Machine-learning estimates, not calculations

When Sn substituting for Si beside Al in place of one Si atom in beta-Si3N4 is calculated with ML-estimated HSE06, the neutral complex dissociation energy is 0 eV.
We ran surrogate HSE06 on a single Y atom replacing Al and the Be_i defect on neighbouring sites in alpha-Al2O3 [R-3c] and found that its complex binding energy with E_F at the valence band's top is -0.17 eV.
When substitutional La on the Ge site immediately neighbouring an extra Co atom between lattice sites in SiGe, ordered as zinc blende (the real alloy is random) is calculated with estimated HSE06, the binding energy in the neutral charge state is 1.24 eV.
We ran ML-estimated HSE06 on a nearest-neighbor pair of a Na atom occupying a Zr site and a N atom occupying an O site in Hf0.5Zr0.5O2 in hafnia's polar orthorhombic form, with Hf and Zr in alternate (001) planes (remark: shallow levels aren't counted) and found that its ε(+1/0) referenced to the valence band edge is 2.05 eV.
When Ba on Sc's site next to Mg on Sc's site in cubic Sc2O3 is calculated with ML-HSE06, the charge-conserving binding energy for Ba_Sc(+1) + Mg_Sc(-1) → Ba_Sc–Mg_Sc(0) is 1.15 eV.
When the nearest-neighbour pair of an extra Na atom between lattice sites and B on the In sublattice in InGaZnO4 [P2/m] (an ordered alloy) is calculated with estimated HSE06 (remark: shallow levels aren't counted), the +2/+1 level, VBM-referenced is 0.09 eV.
When the nearest-neighbour pair of one C atom in an interstitial position and a single Be interstitial in α-quartz SiO2 [P3221] is calculated with surrogate HSE06, the binding energy (positive if they attract) (Be_i(0) + C_i(-2) → Be_i–C_i(-2)) is 1.66 eV.
We ran ML-estimated HSE06 on the Br_O-Nb_Sn pair in rutile SnO2 and found that its binding energy (positive if they attract) (Br_O(+3) + Nb_Sn(+1) → Br_O–Nb_Sn(+4)) is -0.7 eV.
When Ag(i) in charge state +1 in cuprite Cu2O is calculated with surrogate HSE06, the activation energy for migration is 0.28 eV.
When Ga on the C sublattice and Au occupying one C site on neighbouring sites in C [Fd-3m] is calculated with estimated HSE06, the binding energy for E_F pinned at the conduction band's bottom is -0.75 eV.
When the nearest-neighbour pair of P substituting for Zr and Sn occupying one Zr site in monoclinic ZrO2 [P21/c] is calculated with estimated HSE06 (remark: shallow levels aren't counted), the energy of the -3/-5 transition above the valence band top is 5.21 eV.
When Zr on Ca moving with a neighbouring V_Ca, q = -2 in fluorite CaF2 is calculated with estimated r2SCAN, the long-range migration barrier is 2.37 eV.
When a complex of O substituting for Te and Cl substituting for Te at nearest-neighbour separation in zinc-blende CdTe is calculated with ML-estimated HSE06, the complex binding energy, Cl_Te(+1) + O_Te(0) → Cl_Te–O_Te(+1) is 0.2 eV.
When an Al atom occupying a Zn site next to Ta substituting for Zn in zinc-blende ZnS [F-43m] is calculated with surrogate HSE06, the reaction energy gain for Al_Zn(+1) + Ta_Zn(0) → Al_Zn–Ta_Zn(+1) is 0.12 eV.
We ran ML-HSE06 on the 1NN complex of a single Au atom replacing Si with a single Co interstitial in silicon and found that its binding energy of the complex formed via Au_Si(-1) + Co_i(0) → Au_Si–Co_i(-1) is 1.36 eV.
We ran surrogate HSE06 on the nearest-neighbour pair of the C-on-As substitution and Be at an interstitial site in zinc-blende GaAs (remark: shallow levels aren't counted) and found that its thermodynamic charge transition level (+1/-1) from the valence band is 1.31 eV.